Values estimated by a neural network for possibly hypothetical materials (not simulated directly).

According to ML-r2SCAN+U, Ca4Mn4TlFe7O23 [C2/m] has a glass limit of κ_lat of 1.70 W/(m K).